A fitted model's guesses for real and hypothetical materials:

Sr4Cu2Sc2O9 in Fmmm
functional: ML-r²SCAN
DOS effective mass m<sub>d</sub>* of the conduction band: 6.5 m0

Ca<sub>2</sub>Al<sub>2</sub>O<sub>5</sub> (010) (Ima2) on a Ta<sub>2</sub>O<sub>5</sub> (100) (C2/c) substrate
functional: ML-r²SCAN+rVV10
dipole-induced potential shift at the interface: -1.13 eV